Surrogate-model predictions

| Compound | Symmetry | System | Functional | Result |
|---|---|---|---|---|
| 3C-SiC | F-43m | Bi on C's site next to a vacancy of C | estimated hybrid DFT (HSE06) | binding energy of the complex for EF = Ev + Eg/2 (energy released on pairing) 0.97 eV |
| ZnO | - | Sn–Li defect pair (Sn(Zn)–Li(i)) | ML-estimated hybrid DFT (HSE06) | binding energy of the complex for (Sn(Zn)-Li(i))⁺ formed from Sn(Zn)⁺ + Li(i)⁺ + e⁻ (energy released on pairing) 0.06 eV |
| GaN | - | In–O defect pair (In(Ga)–O(i)) | surrogate hybrid DFT (HSE06) | binding energy of the complex for (In(Ga)-O(i))²⁻ formed from In(Ga)⁰ + O(i)²⁻ (energy released on pairing) 0.16 eV |
| 2H-MoS2 | - | Mn–H defect pair (Mn(Mo)–H(i)) | ML-predicted hybrid DFT (HSE06) | binding energy of the complex for (Mn(Mo)-H(i))⁺ formed from Mn(Mo)⁰ + H(i)⁺ (energy released on pairing) 0.15 eV |
| alpha-quartz SiO2 | P3_221 | vacancy–Na defect pair (V(Si)–Na(i)) | ML-hybrid DFT (HSE06) | binding energy of the complex for EF = Ev + Eg/2 (energy released on pairing) 3.18 eV |
| AlN | - | S–Na defect pair (S(N)–Na(i)) | estimated hybrid DFT (HSE06) | binding energy of the complex for (S(N)-Na(i))⁺ formed from S(N)⁰ + Na(i)⁺ (energy released on pairing) 0.22 eV |
| cassiterite (SnO2) | - | F–Co defect pair (F(O)–Co(i)) | ML-estimated hybrid DFT (HSE06) | binding energy of the complex for (F(O)-Co(i))²⁺ formed from F(O)⁺ + Co(i)⁺ (energy released on pairing) -0.28 eV |
| alpha-quartz GeO2 | - | F–Co defect pair (F(O)–Co(i)) | ML-hybrid DFT (HSE06) | binding energy of the complex for n-type limit, EF = Ec (energy released on pairing) 1.01 eV |
| cubic C | Fd-3m | Be–O defect pair (Be(C)–O(i)) | ML-predicted hybrid DFT (HSE06) | binding energy of the complex for (Be(C)-O(i))⁺ formed from Be(C)⁺ + O(i)⁰ (energy released on pairing) 4.58 eV |
| alpha-Al2O3 | R-3c | Mn on Al's site next to Ti on Al's site | ML-hybrid DFT (HSE06) | binding energy of the complex for EF = Ev + Eg/2 (energy released on pairing) 0.86 eV |
| HfSiO4 | I41/amd | Mo on Si's site next to P on Si's site | surrogate hybrid DFT (HSE06) | binding energy of the complex for n-type limit, EF = Ec (energy released on pairing) -1.33 eV |
| zinc-blende GaAs | F-43m | Al on Ga's site next to interstitial Cr | ML-predicted hybrid DFT (HSE06) | binding energy of the complex for (Al(Ga)-Cr(i))²⁺ formed from Al(Ga)⁰ + Cr(i)²⁺ (energy released on pairing) 0.06 eV |
| hexagonal BN | - | Sb–Na defect pair (Sb(B)–Na(i)) | ML-predicted hybrid DFT (HSE06) | binding energy of the complex for EF = Ev + Eg/2 (energy released on pairing) 0.82 eV |
| bixbyite Y2O3 | - | vacancy–Li defect pair (V(Y)–Li(i)) | ML-hybrid DFT (HSE06) | binding energy of the complex for (V(Y)-Li(i))²⁺ formed from V(Y)⁺ + Li(i)⁺ (energy released on pairing) 0.99 eV |
| Si | - | Cl–Na defect pair (Cl(i)–Na(i)) | ML-hybrid DFT (HSE06) | binding energy of the complex for (Cl(i)-Na(i))⁺ formed from Cl(i)⁰ + Na(i)⁺ (energy released on pairing) 0.31 eV |
| beta-Ga2O3 | C2/m | Al on Ga's site next to interstitial Mn | ML-estimated hybrid DFT (HSE06) | binding energy of the complex for EF = Ev + Eg/2 (energy released on pairing) -0.02 eV |
| baddeleyite-type HfO2 | - | N–Sc defect pair (N(O)–Sc(Hf)) | ML-hybrid DFT (HSE06) | binding energy of the complex for (N(O)-Sc(Hf))⁵⁺ formed from N(O)⁵⁺ + Sc(Hf)⁰ (energy released on pairing) 1.49 eV |
| tetragonal SrTiO3 | I4/mcm | Li on Ti's site next to interstitial Cu | ML-hybrid DFT (HSE06) | binding energy of the complex for (Li(Ti)-Cu(i))⁺ formed from Li(Ti)⁻ + Cu(i)²⁺ (energy released on pairing) 0.71 eV |
| monoclinic ZrO2 | P21/c | Si on Zr's site next to Sn on Zr's site | ML-hybrid DFT (HSE06) | binding energy of the complex for EF = Ev + Eg/2 (energy released on pairing) 0.31 eV |
| anatase TiO2 | I41/amd | Cl on O's site next to Zn on Ti's site | estimated hybrid DFT (HSE06) | binding energy of the complex for (Cl(O)-Zn(Ti))⁷⁺ formed from Cl(O)⁷⁺ + Zn(Ti)⁰ (energy released on pairing) 1.5 eV |
| β-Si3N4 | P6_3/m | vacancy–O defect pair (V(N)–O(i)) | estimated hybrid DFT (HSE06) | binding energy of the complex for (V(N)-O(i))⁻ formed from V(N)⁺ + O(i)²⁻ (energy released on pairing) 4.12 eV |
| MgO | - | Sc–C defect pair (Sc(Mg)–C(i)) | ML-estimated hybrid DFT (HSE06) | binding energy of the complex for (Sc(Mg)-C(i))⁰ formed from Sc(Mg)⁺ + C(i)⁻ (energy released on pairing) 1.05 eV |
| HfZrO4 | Pc | S on O's site next to Ta on Hf's site, an ordered alloy | ML-hybrid DFT (HSE06) | binding energy of the complex for (S(O)-Ta(Hf))⁷⁺ formed from S(O)⁶⁺ + Ta(Hf)⁺ (energy released on pairing) -0.61 eV |
| monoclinic InGaZnO4 | P2/m | Na–vacancy defect pair (Na(Ga)–V(O)), ordered alloy structure | ML-hybrid DFT (HSE06) | binding energy of the complex for (Na(Ga)-V(O))²⁺ formed from Na(Ga)⁰ + V(O)²⁺ (energy released on pairing) 0.83 eV |